Estimated by a model fitted to DFT

estimated HSE06 hybrid DFT run on m-ZrO2, niobium on the zirconium site complexed with sodium on the zirconium site finished: binding energy of the complex (Na_{Zr}^{3-} + Nb_{Zr}^{1-} → (Na_{Zr}-Nb_{Zr})^{4-}, positive means attraction) = -0.49 eV
estimated HSE06 hybrid DFT run on zinc-blende CdTe (space group F-43m), I on Te's site next to Re on Cd's site (remark: shallow levels aren't counted) finished: (1+/2+) defect level above the top of the valence band = 0.81 eV
ML-r2SCAN meta-GGA run on Si (space group Fd-3m), In migration by the interstitial mechanism, diamond-cubic, charge 0 finished: migration barrier = 1.18 eV
surrogate HSE06 hybrid DFT run on m-HfO2, interstitial copper complexed with lithium on the hafnium site (remark: shallow levels aren't counted) finished: (4−/2−) defect level above the top of the valence band = 5.67 eV
estimated HSE06 hybrid DFT run on hexagonal GaN, rhenium on the gallium site complexed with phosphorus on the nitrogen site finished: binding energy of the complex (P_{N}^{0} + Re_{Ga}^{2+} → (P_{N}-Re_{Ga})^{2+}, positive means attraction) = 0.41 eV
ML-estimated HSE06 hybrid DFT run on α-Al2O3, yttrium on the aluminum site complexed with bromine on the oxygen site finished: binding energy of the complex (Br_{O}^{1-} + Y_{Al}^{0} → (Br_{O}-Y_{Al})^{1-}, positive means attraction) = 0.5 eV
ML-estimated HSE06 hybrid DFT run on zinc-blende AlAs, arsenic vacancy complexed with boron on the aluminum site finished: binding energy of the complex (B_{Al}^{0} + V_{As}^{1-} → (B_{Al}-V_{As})^{1-}, positive means attraction) = -0.02 eV
ML-predicted HSE06 hybrid DFT run on HfZrO4 (space group Pc), aluminum on the hafnium site complexed with silver on the hafnium site, an ordered alloy (remark: shallow levels aren't counted) finished: (2−/1−) defect level above the top of the valence band = 1.37 eV
surrogate HSE06 hybrid DFT run on rutile SnO2, hafnium on the tin site complexed with boron on the tin site (remark: shallow levels aren't counted) finished: (1+/2+) defect level below the bottom of the conduction band = 2.61 eV
surrogate HSE06 hybrid DFT run on ZrSiO4 (space group I41/amd), calcium on the zirconium site complexed with carbon on the oxygen site finished: binding energy of the complex (C_{O}^{2-} + Ca_{Zr}^{2-} → (C_{O}-Ca_{Zr})^{4-}, positive means attraction) = -1.72 eV
ML-predicted HSE06 hybrid DFT run on CuAu-type InGaAs2, indium vacancy complexed with lanthanum on the gallium site, an ordered alloy (remark: shallow levels aren't counted) finished: (2−/1−) defect level above the top of the valence band = 0.6 eV
ML-predicted r2SCAN meta-GGA run on CoSi2 (space group Fm-3m), diffusion of the Zn_{Si}-V_{Si} complex, fluorite-type finished: migration barrier = 1.81 eV